1L PtSe$_{2}$ on a HfSiS electrode by ML-r2SCAN+rVV10 with HSE06 band edges (remark: this method failed a lab check) -> Φ$_{Bn}$ 0.76 eV
MgCdCr$_{4}$O$_{8}$ (F$\bar{4}$3m, #216), neutral oxygen vacancy, μ_O at the O-rich limit by ML-DFT-r2SCAN -> ΔE$_{f}$ 4.95 eV
Mg8B5N10I (Imma), Si on B's site, in the growth that favours it most by ML-r2SCAN with HSE06 band edges (remark: further charges may be stable) -> E$_{form}$ (E$_{F}$ at midgap) 2.79 eV
Sr(OH)$_{2}$ bilayer by ML-r2SCAN+rVV10 (remark: this method failed a lab check) -> work of separation W$_{sep}$ 0.477 J m-2
Mn3SiSe5 (P21) by ML-r2SCAN+rVV10 -> m$_{h}$* 1.93 mₑ
InSn$_{3}$Se$_{6}$ (P2$_{1}$/m, #11) by ML-r2SCAN+rVV10 -> modulus of elasticity in shear 13.8 GPa
Lu$_{2}$SnPb$_{3}$O$_{12}$ (P2/m, #10) by ML-DFT-r2SCAN -> modulus of elasticity in shear 63 GPa
Cu(001) in contact with rhombohedral oxyfluoride-type YOF(0001) by ML-r2SCAN+rVV10 with HSE06 band edges -> Φ$_{Bn}$ 3.02 eV
Ni$_{5}$GaAl$_{2}$ (I4/mmm, #139), (114) slab by ML-DFT-r2SCAN -> work function φ 4.88 eV
C$_{4}$H$_{8}$N$_{16}$O$_{2}$ (P$\bar{1}$, #2) by ML-DFT-HSE06 -> estimated band-gap energy 4.20 eV
amorphous Mo67Si33 oxide by ML-r2SCAN with HSE06's shift (remark: a learned potential made the glass; this method failed a lab check) -> estimated Tauc gap energy E$_{T}$ 4.08 eV
SiAs4Se7 (P-3m1), (10-13) surface by ML-DFT-r2SCAN -> NH$_{3}$ adsorption energy (r2SCAN) -0.70 eV
Al$_{7}$Fe$_{5}$CoAg$_{7}$ (C2, #5), (201) slab by ML-DFT-r2SCAN -> E$_{surf}$ 1.31 J m-2
cubic ZrIr$_{3}$(110) contact to A-type Nd$_{2}$O$_{3}$(0001), fit 2 by ML-r2SCAN+rVV10 with HSE06 band edges (remark: this method failed a lab check; 4f levels left out) -> Φ$_{Bn}$ 2.20 eV
InMo3F12 (R-3), (02-21) surface, from the bulk band edges by ML-DFT-HSE06 -> ionization energy 6.98 eV
fcc Pt(111) contact to rhombohedral Ga$_{3}$PO$_{7}$(11$\bar{2}$0) by ML-r2SCAN+rVV10 with HSE06 band edges (remark: this method failed a lab check) -> Φ$_{Bn}$ 2.47 eV
In$_{4}$Bi$_{3}$P (P$\bar{4}$3m, #215), (100) slab by ML-r2SCAN+rVV10 -> work function φ 4.32 eV
MgAl$_{2}$GeP$_{4}$ (I$\bar{4}$2m, #121) by ML-DFT-HSE06 -> estimated band-gap energy 2.15 eV
N-terminated diamond(100)/ScAl$_{3}$ interface by ML-r2SCAN with HSE06 band edges (remark: this method failed a lab check) -> Φ$_{Bn}$ 3.15 eV
Tl$_{2}$YbP$_{4}$O$_{12}$ (I$\bar{4}$, #82) by ML-DFT-HSE06 -> estimated band-gap energy 1.50 eV
K$_{4}$LiCe$_{3}$S$_{8}$ (R$\bar{3}$m, #166), (0001) slab by ML-r2SCAN+rVV10 -> E$_{surf}$ 0.45 J m-2
HgPbO$_{2}$F$_{3}$ (P4$_{2}$/mmc, #131) by ML-DFT-r2SCAN -> formation energy from the elements -1.29 eV atom⁻¹
BAlS$_{3}$ (Cmc2$_{1}$, #36) by ML-DFT-HSE06 -> electronic part of the relative permittivity (ε$_{el}$) 5.56
Ba$_{3}$Rh$_{4}$Ga$_{16}$ (I4/mmm, #139) by ML-DFT-r2SCAN -> bulk modulus K 73 GPa
TlGa19As20 (I-4), (130) surface by ML-r2SCAN+rVV10 -> ionization energy 5.11 eV
SnSiTe$_{3}$ (P$\bar{3}$1m, #162), (0001) slab by ML-r2SCAN+D4 -> work function φ 4.99 eV
P-6m2 MoC(10-10) on Imma SiGa3(110) by ML-r2SCAN+rVV10 with HSE06 band edges (remark: this method failed a lab check) -> Φ$_{Bn}$ 0.58 eV
B$_{2}$Se$_{2}$Te (Cc, #9) by ML-r2SCAN+rVV10 -> formation energy from the elements 0.00 eV atom⁻¹
MgTa2C3 (Immm), (010) surface by ML-RPBE -> *OH adsorption energy ΔE from RPBE -0.07 eV
SrRhPd2Ga4 (Cm), (021) surface by ML-DFT-r2SCAN -> work function φ 3.59 eV
HgCo2(SH)S2Cl (P21/m) by ML-HSE06+D3 -> formation energy from the elements -0.49 eV atom⁻¹
NaAl$_{12}$Fe$_{3}$Co$_{2}$O$_{24}$ (P2/m, #10), (001) slab by ML-r2SCAN+rVV10 -> ionization energy 2.71 eV